Machine-learning estimates, not calculations

| Crystal | System | Functional | Binding energy when E_F lies at the conduction band's bottom [eV] |
|---|---|---|---|
| m-HfO2 | nearest-neighbor pair of a H interstitial and P on the O site | ML-estimated HSE06 | 0.13 |